Learned estimates of DFT results (not first-principles results):

Compound  Symmetry  Case  Theory  Remark  Result
VCa2Ge2N5  Cm  native N interstitial, in the growth that favours it most  ML-r²SCAN with HSE06 band edges  further charges may be stable  formation energy with Fermi level in mid gap 2.42 eV
yttrium rhodium selenide Y2RhSe  R-3m  (10-17) surface plane  ML-r²SCAN  -  surface energy 0.88 J/m²
orthorhombic Ru5Si3(100) on a trigonal PtS2(0001) substrate  -  -  ML-r²SCAN+rVV10  this method failed a lab check  work of separation 2.04 J/m²
intermetallic Ti3Ga2Co2  P-3m1  (0001) surface plane  ML-r²SCAN  -  surface energy 1.72 J/m²
Si0.82B0.18O1.319N0.394 glass  -  -  ML-r²SCAN  a learned potential made the glass  static dielectric constant 4.48
silicon dioxide  Immm  (011) surface plane  ML-r²SCAN+rVV10  -  surface energy 1.32 J/m²
AuLiMnTe3  P21/m  -  ML-HSE  -  estimated band gap 0.00 eV
Cs2Rb4Li3Y3I18  C2  -  ML-r²SCAN+rVV10  -  mean electron effective mass 2.45 electron masses
Rh2Sn on AlGaN2(0001)  -  -  ML-r²SCAN with HSE06 band edges  this method failed a lab check  electron barrier 1.70 eV
BiSO5H  P2_1/c  (11-2) surface plane, from the bulk band edges  ML-r²SCAN  -  ionization potential 7.73 eV
BAs(110)–ZrAl3 interface  -  -  ML-r²SCAN  -  interface energy 1.24 J/m²
HfMgSi2O7  C2  -  ML-r²SCAN  -  mean electron effective mass 0.64 electron masses
AlB2-type YbSi2(10-11) on a bixbyite Ho2O3(110) substrate  -  -  ML-r²SCAN+rVV10  this method failed a lab check  work of separation 1.32 J/m²
gold palladium tin antimonide Au4PdSnSb2  I4/mmm  -  ML-r²SCAN  -  plasma frequency 7.74 eV
aluminum tin fluoride AlSnF7  Imma  -  ML-PBE0  without LO-TO splitting  highest zone-center phonon frequency 776 cm⁻¹
AgTl7Na4K3Br12Cl3  P2/m  -  ML-r²SCAN+rVV10  -  hole mass 1.31 m_e
nickel cadmium oxide NiCd2O3  Cmc2_1  -  ML-r²SCAN  -  mean lattice thermal conductivity with one isotope of each element at 300 K by the Boltzmann equation in r2SCAN 6.1 W/(m K)
hexagonal MoTe2(0001) on a rhombohedral RbLuO2(0001) substrate  -  -  ML-r²SCAN+rVV10  this method failed a lab check  work of separation 0.33 J/m²
aluminum orthophosphate  P-1  Be on the Al site  ML-r²SCAN with HSE06 band edges  further charges may be stable  transition level above valence band (0/-1) 2.22 eV
α-Ga2O3(0001)–ScGa3 interface  -  -  ML-r²SCAN with HSE06 band edges  this method failed a lab check  electron barrier 0.18 eV
β-Ga2O3(100)–NbGe2 interface  -  -  ML-r²SCAN  -  interface energy 1.60 J/m²
tetragonal Nb5Si3(100) contact on cubic GaN(100)  -  -  ML-r²SCAN+rVV10 with HSE06 band edges  this method failed a lab check  electron barrier 0.86 eV
Zn2SnSe4  I-4  Sc on Zn's site, in the growth that favours it most  ML-r²SCAN+rVV10 with HSE06 band edges  further charges may be stable  formation energy with Fermi level in mid gap 1.00 eV
Ge32Sb42Se26 glass  -  -  ML-r²SCAN+rVV10  a learned potential made the glass  formation energy 0.03 eV/atom